Machine-learning estimates, not calculations

4H-SiC, first-neighbour pair formed by Si occupying one C site and Te occupying one Si site
functional: ML-predicted HSE06
binding energy in the neutral charge state: 0.72 eV

monoclinic HfO2, first-neighbour pair formed by an interstitial Mn atom and the Sc-on-Hf substitution
functional: ML-HSE06
remark: shallow levels aren't counted
ε(-1/-2) above the valence band maximum: 4.7 eV